Formula  Symmetry  Method  Reflectance (550 nm) [%]
Hf₂Ti₈Nb₃Fe₉S  Pccm, No. 49  ML-r2SCAN  56
RhSn₂  Cmce, No. 64  ML-r2SCAN  47
LaNi₂Rh₄  P4₂/mnm, No. 136  ML-r2SCAN  66
K₄PdO₄  I4/m, No. 87  ML-r2SCAN  11
DyAg₂Si  Fm3̄m, No. 225  ML-r2SCAN  55
V5CrNi2PtW  Cmmm  ML-r2SCAN  60
Ba₂NiAl  R3m, No. 160  ML-r²SCAN+rVV10  55
Ca₂IrIn₃  Pmm2, No. 25  ML-r2SCAN  56